* CsBr·2H2O (space group P2_1/c), Cs-site Ba: ML-DFT-HSE06 (remark: further charges may be stable) transition level above valence band (+1/0) 5.87 eV